Fe6Sn2Si (space group P-62m) by ML-r²SCAN -> imaginary dielectric function ε_2 (interband only) at 3 eV 12.2
AuNi2Ti (space group P63/mmc) by ML-r²SCAN -> atomisation energy per atom 4.68 eV atom⁻¹
Co2La5Pt3Sn15 (space group C2/m) by ML-r²SCAN -> resistivity scaling figure of merit ρλ for the best axis 21.3 ×10⁻¹⁶ Ω m²
AgAu2Br2F (space group Fmmm) by ML-r2SCAN+rVV10 -> spacing of the two lowest CBs 1.04 eV
Ca2InPd4Si3 (space group P-4m2) by ML-r²SCAN -> product of resistivity and electron mean free path along the least favourable axis 21.4 ×10⁻¹⁶ Ω m²
O8Si3Ti (space group I-42m), H_i center by ML-DD-RSH-CAM (remark: further charges may be stable) -> E_CBM - E(0/−) 1.19 eV
junction between Ge and Ge0.34375Si0.65625 on a (110) Si0.3125Ge0.6875 substrate by ML-HSE06 + spin-orbit coupling -> estimated bandgap of the second layer 0.96 eV
C10H9ClIr2Te6 (space group P-1) by ML-r2SCAN + spin-orbit coupling -> band gap E_g including spin-orbit coupling (r2SCAN) 1.03 eV